# Surrogate-model predictions for possibly hypothetical materials (not first-principles results)

Formula; Space group; Method; K_0 [GPa]
K3GaS3; P2; ML-r2SCAN+rVV10; 22
Rb2Ni9In7; P-3m1, no. 164; ML-r2SCAN+rVV10; 39
TaIr7; P4/mmm, no. 123; ML-r²SCAN; 359
CoGe16Te18AuS3; P-1, no. 2; ML-r²SCAN; 25
Pt5ZnMg2; Cmmm; ML-r²SCAN; 185
Ag2MnTeO6; Imma, no. 74; ML-r2SCAN+U; 152
Na3LiSn2O6; C2/c, no. 15; ML-r²SCAN; 92
Ba4Ti3Cu; Pmm2; ML-r²SCAN; 18
V3SiC2; P63/mmc; ML-r²SCAN; 234
Si4Te5Se3; P2_1/c, no. 14; ML-r²SCAN; 9
PbThCl6; P-31c, no. 163; ML-r²SCAN; 13
B2Te3; I213; ML-r2SCAN+rVV10; 12
GaSi5; P2_1/c, no. 14; ML-r²SCAN; 84
LiTbP2; P4/nmm, no. 129; ML-r²SCAN; 74
NiBSb2; I4/mmm; ML-r2SCAN+rVV10; 85
CoPdAuO5; P3m1, no. 156; ML-r²SCAN; 111